Estimates for ideal, clean interfaces

Formula & Theory & Remark & W_sep [J/m²] \\
\hline
calcium(001) deposited on yttrium monosilicide (111) & ML-predicted r2SCAN+rVV10 & this method has passed no lab check, and failed one on pairs that react & 1.28 \\
AlGaN₂(100) (Pmc2₁) [wurtzite (11-20)]/hafnium oxide (110) (Fm3̄m) & ML-predicted r2SCAN+rVV10 & - & 2.03 \\
palladium diarsenide (111) (Pa3̄)/titanium aluminide (001) (P4/mmm) & ML-predicted r2SCAN+rVV10 & - & 4.04 \\
yttrium disilicide (101̄1) (P6/mmm)/cobalt aluminide (110) (Pm3̄m) & ML-predicted r2SCAN+rVV10 & - & 2.86 \\
nickel(001) deposited on quartz-structured germanium dioxide (0001) & ML-predicted r2SCAN+rVV10 & this method failed a lab check: a work of adhesion's change between two substrates & 0.63 \\
PtSb(101̄0) (P6₃/mmc)/HoRh(110) (Pm3̄m) & ML-predicted r2SCAN+rVV10 & - & 2.14 \\
calcium pyrotantalate (100) (Fd3̄m)/AgYTe₂(001) (P4̄2₁m) & ML-predicted r2SCAN+rVV10 & - & 1.63 \\
Ti₃AlN(111) (Pm3̄m)/nickel phosphorus trisulfide (001) (C2/m) & ML-predicted r2SCAN+rVV10 & this method failed a lab check: work of separation & 2.59 \\
cadmium(0001) (P6₃/mmc)/MgPd(111) (Pm3̄m) & ML-predicted r2SCAN+rVV10 & - & 2.2 \\
silver phosphate (110) (P4̄3n)/Cu₂ZnSiTe₄(110) (I4̄2m) & ML-predicted r2SCAN+rVV10 & - & 0.91 \\
scandium(0001) deposited on tantalum monoboride (101) & ML-predicted r2SCAN+rVV10 & this method has passed no lab check, and failed one on pairs that react & 3.69 \\
cobalt aluminide (111) (Pm3̄m)/trititanium aluminide (0001) (P6₃/mmc) & ML-predicted r2SCAN+rVV10 & - & 4.87 \\